{"compound": "Sc₃Pd₄Zn", "space_group": "R3̄m, no. 166", "system": "Sc–Zn antisite pair, charge: 0", "method": "ML-DFT-r2SCAN", "energy to exchange two nearby atoms [eV]": 0.16}
{"compound": "Fe2CuTiO6", "space_group": "P21/c", "method": "ML-DFT-r2SCAN", "hole mass [m_e]": 5.6}
{"compound": "RbSc₅SO₁₀", "space_group": "P4₁, no. 76", "method": "ML-DFT-r2SCAN", "mean electron mass [electron masses]": 4.4}
{"compound": "largely disordered LuV deposited on a-Al₂O₃, with 2 O/nm² at the interface", "method": "ML-DFT-r2SCAN", "remark": "a learned potential made the glass; this method failed a lab check", "effective work function [eV]": 3.21}
{"compound": "HoWO4Cl", "space_group": "C2/m", "method": "ML-r2SCAN and HSE06", "electronic permittivity": 3.24}
{"compound": "AcMn₂In₂Au₁₁", "space_group": "R3m, no. 160", "method": "ML-DFT-r2SCAN", "estimated band gap [eV]": 0.00}
{"compound": "amorphous Co54Fe12Ti24Nb10", "method": "ML-DFT-r2SCAN", "remark": "a learned potential made the glass", "formation energy [eV/atom]": -0.05}
{"compound": "Y2O2IBr", "space_group": "P4mm", "method": "ML-r2SCAN+rVV10", "estimated band gap [eV]": 4.00}
{"compound": "interface of NaTaO₃ with KTa₀.₅Nb₀.₅O₃, strained to LaAl₀.₅Ga₀.₅O₃ (001)", "method": "an ML model of a dielectric-dependent hybrid with spin–orbit coupling", "remark": "this method failed a lab check", "hole barrier from the first layer into the second [eV]": -0.25}
{"compound": "Co₅Cr₃O₁₆", "space_group": "Cm, no. 8", "system": "at 300 K", "method": "ML-r2SCAN+U", "isotopically pure lattice thermal conductivity [W/(m K)]": 16.6}
{"compound": "amorphous Ca64Fe24Hf12", "method": "ML-DFT-r2SCAN", "remark": "a learned potential made the glass", "density [g/cm³]": 2.98}
{"compound": "melt-quenched amorphous Ta₀.₄₃Lu₀.₄Al₀.₁₇O₁.₉₃", "method": "ML-r2SCAN+rVV10", "remark": "a learned potential made the glass", "formation energy [eV/atom]": -3.37}
{"compound": "Sr₂NpBr₆", "space_group": "C2/m, no. 12", "method": "ML-r2SCAN+rVV10", "hole mass [m_e]": 4.1}
{"compound": "CaLaTlGa₆Te₇Se₂", "space_group": "Pc, no. 7", "method": "ML-r2SCAN+rVV10", "mean electron mass [electron masses]": 0.46}
{"compound": "Nb₂MoO₇", "space_group": "P4/mmm, no. 123", "method": "ML-r2SCAN+U+rVV10", "estimated band gap [eV]": 0.00}
{"compound": "KMgBiMoO₆", "space_group": "Pna2₁, no. 33", "method": "ML-HSEsol", "estimated band gap [eV]": 4.45}